ML-DFT-r2SCAN predicts that MgPd on ZnO(000-1) has an interface energy of -0.87 J m-2.
ML-r2SCAN+rVV10 gives KAgSnSeO2 (P-1) a modulus of rigidity (G) of 13.3 GPa.
ML-r2SCAN+rVV10 predicts that glassy B20.6Si16.2O63.2 (remark: a learned potential made the glass) has a Young's modulus (Y) of 36.1 GPa.
ML-DFT-HSE06 gives the (110) surface of AgMgPO4 (Cm) (from the bulk band edges) an ionisation energy of 7.37 eV.
ML-DFT-r2SCAN gives SrAs2O6 (P-31m) an ε∞ (r2SCAN) of 3.25.
an ML model of a learned potential predicts that amorphous Si22S78 has a mass per unit volume of 1.79 g/cm^3.
ML-r2SCAN+U+rVV10 gives K2InTiCl6 (C2/m) an electron effective mass of 5.8 m_0.
ML-DFT-r2SCAN predicts that Rh2In3 (P6_3/mmc) has a plasma energy of 5.21 eV.
ML-r2SCAN+rVV10 gives Ta2Zn6Ga2Bi4Te17 (P1) a B0 of 29.3 GPa.
ML-r2SCAN with HSE06 band edges predicts that the point defect C(O) in SrO (strontium monoxide) (Fm-3m) (remark: further charges may be stable) has a (+/0) charge transition level above the VBM of 2.15 eV.
ML-DFT-r2SCAN predicts that the RuAuMg2 (111) surface (Fm-3m) has a work function φ of 4.01 eV.
ML-DFT-r2SCAN predicts that Li2La4YMgCo5 (P31m) has an estimated electronic band gap of 0.00 eV.